AlZr on ZrO<sub>2</sub>
functional: ML-r2SCAN
remark: a learned potential made the glass
rigid work of separation: 3.04 J m⁻²

AgCo<sub>5</sub>Se<sub>8</sub> (#8)
functional: ML-r²SCAN+rVV10
bulk modulus K: 86 GPa

BaLaEuHfSe<sub>6</sub> (#159), point defect Al<sub>Ba</sub>, in the growth limit that most favours this defect
functional: ML-r²SCAN with HSE06 band edges
remark: further charges may be stable
formation energy ΔE<sub>f</sub> with the Fermi level at the center of the bandgap: 1.37 eV

(101) MgHf(BO<sub>3</sub>)<sub>2</sub> surface (#5)
functional: ML-r2SCAN
valence band maximum below the vacuum level: 7.09 eV

CaMn<sub>3</sub>Al<sub>9</sub> (#12)
functional: ML-r2SCAN
shear modulus: 69 GPa

Be(0001)/La<sub>2</sub>SiO<sub>5</sub>(−101) interface
functional: ML-r²SCAN+rVV10 with HSE06 band edges
n-type Schottky barrier: 3.12 eV

Mg<sub>7</sub>Re<sub>3</sub>OsPdPt<sub>9</sub> (#38)
functional: ML-r2SCAN
estimated energy band gap: 0.00 eV

Co<sub>3</sub>Fe on SiO<sub>2</sub>
functional: ML-r2SCAN
remark: a learned potential made the glass
rigid work of separation: 1.12 J m⁻²

melt-quenched amorphous H-C (48 at.% C, balance H, ρ = 1.923 g/cm³)
functional: ML-r²SCAN+rVV10
remark: a learned potential made the glass
E-modulus: 146 GPa

(111) AgTe<sub>2</sub> surface (#205)
functional: ML-r2SCAN
WF: 5.08 eV

SrV14CoAgGe3 (I-4m2)
functional: ML-r2SCAN
estimated energy band gap: 0.00 eV

P63/mmc InSe(0001) on Pna21 BeSiN2(010)
functional: ML-r²SCAN+rVV10
remark: this method failed a lab check
work of separation (WoS): 0.32 J m⁻²

CdAg<sub>2</sub>Sn<sub>3</sub>Pd<sub>8</sub>Se<sub>5</sub> (#10)
functional: ML-r2SCAN
estimated energy band gap: 0.00 eV

antiperovskite Mg<sub>3</sub>SbN
functional: ML-r2SCAN
remark: without LO-TO splitting
top zone-centre optical mode: 440 cm-1

(100) RbAlBr<sub>4</sub> surface (#62), from the bulk band edges
functional: ML-r²SCAN+rVV10
valence band maximum below the vacuum level: 6.99 eV

Fm-3m PbS(100) on top of P-3m1 La<sub>2</sub>O<sub>3</sub>(0001)
functional: ML-r²SCAN+rVV10 with HSE06 band edges
valence band lineup (PbS measured from La<sub>2</sub>O<sub>3</sub>): 2.10 eV

monoclinic Ca2RhReO6 (P21/c)
functional: ML-r2SCAN
E<sub>f</sub>: -2.21 eV per atom

SiTe<sub>3</sub>W<sub>3</sub>Se<sub>4</sub> (#108)
functional: ML-GW (G0W0 from r²SCAN)
estimated energy band gap: 1.03 eV

NbN(100)/ML SnSe contact
functional: ML-r²SCAN+rVV10
unrelaxed W<sub>sep</sub>: 1.52 J m⁻²

FeNp2O3 (P4/mmm), (210) surface
functional: ML-PBEsol
surface energy: 1.31 J m⁻²

R-3m MgAl<sub>2</sub>Se<sub>4</sub>(0001)/F-43m BAs(110) junction
functional: ML-r²SCAN+rVV10
remark: this method failed a lab check
work of separation (WoS): 0.20 J m⁻²

P-3m1 Sm<sub>2</sub>O<sub>2</sub>S(01-11) on top of P6<sub>3</sub>/mmc CuAlO<sub>2</sub>(10-10)
functional: ML-r²SCAN+rVV10 with HSE06 band edges
remark: 4f levels left out
valence band lineup (Sm<sub>2</sub>O<sub>2</sub>S measured from CuAlO<sub>2</sub>): -0.21 eV

melt-quenched amorphous Co<sub>0.06</sub>B<sub>0.17</sub>N<sub>0.77</sub>
functional: ML-r2SCAN
remark: a learned potential made the glass
mass density (ρ): 3.15 g cm⁻³

FePt<sub>2</sub> (#139)
functional: ML-PBEsol
room-temperature resistivity: 3.93 μΩ cm